Estimates for ideal, clean interfaces

Compound; Functional; Remark; Work of separation [J/m²]
α-silicon nitride-structured Si3N4(10−10)/In(101) interface; surrogate r2SCAN+rVV10; this method failed its lab check; 1.5
I-4 ZnAl2Se4(100) on Fm-3m LiF(100); surrogate r2SCAN+rVV10; -; 0.1
Cr2AlC(0001) on a CsF(100) substrate; surrogate r2SCAN+rVV10; this method failed a lab check: work of separation; 0.4
P21/m MoTe2(001) on Pm-3m TiIr3(110); surrogate r2SCAN+rVV10; -; 1.8
R3m KBrO3(11-20) on Fm-3m SrF2(111); surrogate r2SCAN+rVV10; -; 0.4
Ta2Ni(110) on a hexagonal Co(0001) substrate; surrogate r2SCAN+rVV10; -; 5.1
Ac(100) on an InGaAs2(112) [zincblende (110)] substrate; surrogate r2SCAN+rVV10; this method failed a lab check: work of separation; 1.7
P31c Si3N4(10-10) on Fm-3m Mg2Si(110); surrogate r2SCAN+rVV10; -; 2
Cr2O3(01-12) on a ScPO4(110) substrate; surrogate r2SCAN+rVV10; -; 1
Pt3Si(10-1) on a ScF3(110) substrate; surrogate r2SCAN+rVV10; this method failed a lab check: work of separation; 0.7
Pm-3m LiTl(110) on Fm-3m DyH2(110); surrogate r2SCAN+rVV10; -; 1
RbBr(100) on a CsAuCl3(001) substrate; surrogate r2SCAN+rVV10; -; 0.2
LaPd3(111) on an Ag(100) substrate; surrogate r2SCAN+rVV10; -; 2.2
PtAs2(100) on a NdSF(001) substrate; surrogate r2SCAN+rVV10; -; 0.7
Ir2Si(001) on a Ba3GeO(010) substrate; surrogate r2SCAN+rVV10; this method failed a lab check: work of separation; 1.7
P63/mmc Lu(10-11) on P6/mmm LaZn5(10-10); surrogate r2SCAN+rVV10; -; 2.8
LaNi2(110) on a TaRu(101) substrate; surrogate r2SCAN+rVV10; -; 3.7
Pnma NaMgF3(101) on Pna21 CdP2(100); surrogate r2SCAN+rVV10; -; 0.5
C49-structured TiSi2(001)/Li(110) interface; surrogate r2SCAN+rVV10; this method has passed no lab check, and failed one on pairs that react; 1.8
ScSb(100) on a Pd(111) substrate; surrogate r2SCAN+rVV10; -; 2.9
Hf5Si3(0001) on a Bi2O2S(021) substrate; surrogate r2SCAN+rVV10; this method failed a lab check: work of separation; 2.6
Fm-3m LiF(100) on Pnnm In4Se3(010); surrogate r2SCAN+rVV10; -; 0.2
Tc(10-11) on a Mo(110) substrate; surrogate r2SCAN+rVV10; -; 5.6
CuAu3(100) on a Cu3NbSe4(100) substrate; surrogate r2SCAN+rVV10; this method failed a lab check: work of separation; 1.4
Hf(10-10) on a Pt(100) substrate; surrogate r2SCAN+rVV10; -; 6.7
ScAs(100) on a TiIr3(100) substrate; surrogate r2SCAN+rVV10; -; 4
MoSi2(101)/Na(110) interface; surrogate r2SCAN+rVV10; this method has passed no lab check, and failed one on pairs that react; 1.5
cubic GeTe(100) on a Cu2O(110) substrate; surrogate r2SCAN+rVV10; -; 1.2
F-43m CdSe(110) on Pnnm RuSb2(110); surrogate r2SCAN+rVV10; -; 0.5
Pa-3 PdAs2(111) on P-3m1 BaMg2P2(0001); surrogate r2SCAN+rVV10; this method failed a lab check: work of separation; 1.7
P6222 NbGe2(0001) on P63mc CdSe(0001)B; surrogate r2SCAN+rVV10; this method failed a lab check: work of separation; 1.2
Y2C(10-14) on a hexagonal CdSe(11-20) substrate; surrogate r2SCAN+rVV10; this method failed a lab check: work of separation; 1.7